Surrogate-model predictions

CsCl(100) [Pm3̄m] with an YbIn(100) [Pm3̄m] overlayer; estimated r²SCAN+rVV10 (remark: this method failed a lab check: work of separation); work of separation 0.59 J/m²
P-421c Pd4S(001) on Fd-3m ZrW2(110); estimated r²SCAN+rVV10; work of separation 5.36 J/m²
W₅Si₃(100) [I4/mcm] with a TaC(100) [Fm3̄m] overlayer; estimated r²SCAN+rVV10; work of separation 2.02 J/m²
Pmmn CuTe(001) on I4/mmm Ca4As2O(001); estimated r²SCAN+rVV10 (remark: this method failed a lab check: work of separation); work of separation 0.47 J/m²
BaMoO₄(101) [I4₁/a] with a BaSiO₃(001) [P2₁2₁2₁] overlayer; estimated r²SCAN+rVV10; work of separation 0.68 J/m²
TiAlN₂(001) [P4/mmm] [rock salt (100)] with a Th(111) [Fm3̄m] overlayer; estimated r²SCAN+rVV10; work of separation 2.11 J/m²
HoRh(111) [Pm3̄m] with a Tm(0001) [P6₃/mmc] overlayer; estimated r²SCAN+rVV10; work of separation 3.25 J/m²
SrHg(110) [Pm3̄m] with a CoSi(100) [P2₁3] overlayer; estimated r²SCAN+rVV10; work of separation 2.02 J/m²
Immm V3B4(001) on P42/mnm RuO2(110); estimated r²SCAN+rVV10; work of separation 5.18 J/m²
PdCoO₂(011̄2) [R3̄m] with a TiRu(110) [Pm3̄m] overlayer; estimated r²SCAN+rVV10; work of separation 3.7 J/m²
Bi₂Te₂Se(0001) [R3̄m] with a ThTe(110) [Pm3̄m] overlayer; estimated r²SCAN+rVV10 (remark: this method failed a lab check: work of separation); work of separation 0.94 J/m²
Pm-3m SrTl(100) on Im-3 IrAs3(100); estimated r²SCAN+rVV10 (remark: this method failed a lab check: work of separation); work of separation 2.25 J/m²